Estimates, from a fitted model

compound | ML-estimated band-gap energy [eV]
KPrSnS4 [P21] 2.61
CsH5C2S 4.43
NdSbP2O [P4/nmm] 0.71
Cu9Mn2Ge3S16 1.51
CaLa2NiSe5 (calcium lanthanum nickel selenide) 0.81
Ca0.3Sn0.7O (calcium tin oxide) 2.30
Cs6KPt3Br19 (cesium potassium platinum bromide) 1.84
Ag2CdSnTe4 (silver cadmium tin telluride) 0.70